These calculated values have been blurred a little, so none is exact.

According to approximate DFT (r2SCAN), the solute-vacancy binding energy (positive when binding is favorable) for V_Al-mediated W_Al diffusion in fcc Al equals 0.2 eV.
Result for V_Ti-mediated Cr_Ti diffusion in hcp Ti, approximate DFT (r2SCAN) level, solute-vacancy binding energy (positive when binding is favorable): about 0.20 eV.
The predicted solute-vacancy binding energy (positive when binding is favorable) for Mo migration by the vacancy mechanism in Au (Fm-3m, fcc, on Au's site, paired with a vacancy of Au), using approximate DFT (r2SCAN), is about 0.1 eV.
Turning to V_Rh-mediated W_Rh diffusion in fcc Rh, the approximate DFT (r2SCAN) solute-vacancy binding energy (positive when binding is favorable) amounts to -0.08 eV.
This section concerns vacancy-mediated vanadium diffusion on the Ir sublattice in fcc Ir, whose solute-vacancy binding energy (positive when binding is favorable) in approximate DFT (r2SCAN) is -0.3 eV.
Evaluating the solute-vacancy binding energy (positive when binding is favorable) for V_Ni-mediated Zr_Ni diffusion in fcc Ni with approximate DFT (r2SCAN) gives 0.46 eV.
We consider V_Ni-mediated Au_Ni diffusion in fcc Ni, for which the approximate DFT (r2SCAN) solute-vacancy binding energy (positive when binding is favorable) is 0.25 eV.
In approximate DFT (r2SCAN), the solute-vacancy binding energy (positive when binding is favorable) associated with Pd migration by the vacancy mechanism in Nb (Im-3m, bcc, on Nb's site, paired with a vacancy of Nb) is about 0.22 eV.
In this work, the solute-vacancy binding energy (positive when binding is favorable) for vanadium migration by the vacancy mechanism in Ag (Fm-3m, fcc, on Ag's site, paired with a vacancy of Ag) at the approximate DFT (r2SCAN) level is 0.02 eV.
Approximate DFT (r2SCAN) puts the solute-vacancy binding energy (positive when binding is favorable) for Ag migration by the vacancy mechanism in Au (Fm-3m, fcc, on Au's site, paired with a vacancy of Au) at 0.01 eV.
The value we adopt for the approximate DFT (r2SCAN) solute-vacancy binding energy (positive when binding is favorable) of V_Ti-mediated Zn_Ti diffusion in hcp Ti is 0.05 eV.
Method: approximate DFT (r2SCAN); property: solute-vacancy binding energy (positive when binding is favorable); structure: Co migration by the vacancy mechanism in Ag (Fm-3m, fcc, on Ag's site, paired with a vacancy of Ag); value: about 0.0 eV.
Density functional theory with approximate DFT (r2SCAN) puts the solute-vacancy binding energy (positive when binding is favorable) for V_W-mediated Mn_W diffusion in bcc W at 0.15 eV.
Property: solute-vacancy binding energy (positive when binding is favorable); system: Ni migration by the vacancy mechanism in Mo (Im-3m, bcc, on Mo's site, paired with a vacancy of Mo); approximate DFT (r2SCAN) value: 0.23 eV.
Checked the approximate DFT (r2SCAN) solute-vacancy binding energy (positive when binding is favorable) for Mg migration by the vacancy mechanism in Ag (Fm-3m, fcc, on Ag's site, paired with a vacancy of Ag) and got about 0.00 eV.
With the approximate DFT (r2SCAN) functional, the solute-vacancy binding energy (positive when binding is favorable) for V_Ni-mediated Co_Ni diffusion in fcc Ni works out to about 0.00 eV.
